{"compound": "Mn2Nb(PO4)3", "space_group": "P-3m1, No. 164", "method": "ML-r2SCAN+U", "E(next same-spin CB) − E(lowest CB) [eV]": 0.03}
{"compound": "Sr4Mn3O10", "space_group": "Cmce, No. 64", "method": "ML-r2SCAN+U", "E(next same-spin CB) − E(lowest CB) [eV]": 0.00}
{"compound": "CuCrAgO6", "space_group": "P42nm", "method": "ML-r2SCAN+U", "E(next same-spin CB) − E(lowest CB) [eV]": 0.04}
{"compound": "La2Mn2NbVCl18", "space_group": "P-1, No. 2", "method": "ML-r2SCAN+U+rVV10", "E(next same-spin CB) − E(lowest CB) [eV]": 0.14}
{"compound": "InCo2F9", "space_group": "C2, No. 5", "method": "ML-r2SCAN+U", "E(next same-spin CB) − E(lowest CB) [eV]": 0.03}
{"compound": "K3USn2S6", "space_group": "C2/m, No. 12", "method": "ML-r2SCAN+rVV10", "E(next same-spin CB) − E(lowest CB) [eV]": 0.00}
{"compound": "AgCr2PaO8", "space_group": "I-4m2, No. 119", "method": "ML-DFT (r2SCAN)", "E(next same-spin CB) − E(lowest CB) [eV]": 0.08}
{"compound": "Cu4OF5", "space_group": "P2/c, No. 13", "method": "ML-r2SCAN+U", "E(next same-spin CB) − E(lowest CB) [eV]": 0.02}
{"compound": "Mn8FeW2O12", "space_group": "I-4m2, No. 119", "method": "ML-r2SCAN+U", "E(next same-spin CB) − E(lowest CB) [eV]": 0.47}
{"compound": "BaRuF7", "space_group": "P2_1/c, No. 14", "method": "ML-r2SCAN+U", "E(next same-spin CB) − E(lowest CB) [eV]": 0.00}
{"compound": "K2Fe(SiO3)(PO4)", "space_group": "P2_1/m, No. 11", "method": "ML-r2SCAN+U", "E(next same-spin CB) − E(lowest CB) [eV]": 0.01}
{"compound": "Ca2Tb2Cu2Ti2O11", "space_group": "P4/mmm, No. 123", "method": "ML-DFT (r2SCAN)", "E(next same-spin CB) − E(lowest CB) [eV]": 0.01}
{"compound": "Nb2CrIn2GaO12", "space_group": "Pc, No. 7", "method": "ML-r2SCAN+U", "E(next same-spin CB) − E(lowest CB) [eV]": 0.03}
{"compound": "Na3Zn2OsO6", "space_group": "C2/m, No. 12", "method": "ML-DFT (r2SCAN)", "E(next same-spin CB) − E(lowest CB) [eV]": 0.06}
{"compound": "Cs2CeSbSe4", "space_group": "P2/m, No. 10", "method": "ML-r2SCAN+rVV10", "E(next same-spin CB) − E(lowest CB) [eV]": 0.28}
{"compound": "FeSn2V3(TeO4)6", "space_group": "P1, No. 1", "method": "ML-r2SCAN+U", "E(next same-spin CB) − E(lowest CB) [eV]": 0.04}
{"compound": "Mn3Fe(CrO4)4", "space_group": "Pm", "method": "ML-r2SCAN+U", "E(next same-spin CB) − E(lowest CB) [eV]": 0.11}
{"compound": "Ni2(SO3)F2", "space_group": "P4/mmm, No. 123", "method": "ML-r2SCAN+U", "E(next same-spin CB) − E(lowest CB) [eV]": 0.03}
{"compound": "Mg(VO)2(AsO4)2", "space_group": "C2/m, No. 12", "method": "ML-r2SCAN+U", "E(next same-spin CB) − E(lowest CB) [eV]": 0.02}
{"compound": "Ge2CoMnO6", "space_group": "P2_1/c, No. 14", "method": "ML-r2SCAN+U", "E(next same-spin CB) − E(lowest CB) [eV]": 0.15}
{"compound": "TlYMnSe4", "space_group": "P2_1/m, No. 11", "method": "ML-r2SCAN+rVV10", "E(next same-spin CB) − E(lowest CB) [eV]": 0.07}
{"compound": "Cs2RbVCl6", "space_group": "Fm-3m, No. 225", "method": "ML-r2SCAN+U+rVV10", "E(next same-spin CB) − E(lowest CB) [eV]": 1.38}
{"compound": "Li2MnCl4", "space_group": "I-42m, No. 121", "method": "ML-r2SCAN+U+rVV10", "E(next same-spin CB) − E(lowest CB) [eV]": 0.04}
{"compound": "AuGdS2", "space_group": "R-3m, No. 166", "method": "ML-DFT (r2SCAN)", "E(next same-spin CB) − E(lowest CB) [eV]": 0.44}
{"compound": "La5Co2O12", "space_group": "Pbcn, No. 60", "method": "ML-r2SCAN+U", "E(next same-spin CB) − E(lowest CB) [eV]": 0.01}
{"compound": "CaMn3Sn4O12", "space_group": "Im-3, No. 204", "method": "ML-r2SCAN+U", "E(next same-spin CB) − E(lowest CB) [eV]": 2.32}
{"compound": "BaCuSn3B4O14", "space_group": "R-3, No. 148", "method": "ML-DFT (r2SCAN)", "E(next same-spin CB) − E(lowest CB) [eV]": 2.10}
{"compound": "TiNbV2O9Cl", "space_group": "P4/n", "method": "ML-r2SCAN+U", "E(next same-spin CB) − E(lowest CB) [eV]": 0.03}
{"compound": "PdVO4", "space_group": "Imma, No. 74", "method": "ML-r2SCAN+U", "E(next same-spin CB) − E(lowest CB) [eV]": 0.05}
{"compound": "Ca3IrO6", "space_group": "P2_1/c, No. 14", "method": "ML-DFT (r2SCAN)", "E(next same-spin CB) − E(lowest CB) [eV]": 0.09}
{"compound": "Mn2Re2PO12", "space_group": "R32, No. 155", "method": "ML-r2SCAN+U+rVV10", "E(next same-spin CB) − E(lowest CB) [eV]": 0.03}
{"compound": "ZnMnMoO4", "space_group": "Imma", "method": "ML-r2SCAN+U", "E(next same-spin CB) − E(lowest CB) [eV]": 0.39}